Machine-learning estimates for materials that may not exist:

Ba$_{4}$As$_{2}$Se (No. 62), Ba antisite on the As site by ML-DD-RSH-CAM (remark: further charges may be stable) -> (1-/0) level relative to the valence band maximum 1.50 eV
RaSnSe$_{3}$O$_{9}$ (No. 188) by ML-HSE06, on the structure from r²SCANh -> ε$_{∞}$ (HSE06) 3.01
KFeAs$_{4}$O$_{8}$ (No. 117) by ML-r²SCAN+U -> shear modulus G 19.3 GPa
RbPt$_{2}$Se$_{3}$ (No. 166) by ML-DFT (r2SCAN) -> ε(0) 11.0
Mg$_{3}$ScIr$_{3}$Pd(10$\bar{1}$0) surface (No. 194) by ML-DFT (r2SCAN) -> work function Φ 3.85 eV
silicon yttrium oxynitride glass (Y/(Si+Y) = 0.19, N/(N+O) = 0.3) by an ML model of a learned potential -> density 3.10 g/cm3
GaAl$_{6}$As$_{7}$ (No. 146), H in an interstitial position by an ML model of the study of a defect (r²SCAN+rVV10, against HSE06's band edges) (remark: further charges may be stable) -> energy of formation of the defect with the Fermi energy at the gap centre, in the growth limit that favours it 1.85 eV
Sn$_{2}$Nb$_{3}$Te$_{5}$(1 1 1) surface (No. 221) by ML-DFT (r2SCAN) -> work function Φ 4.48 eV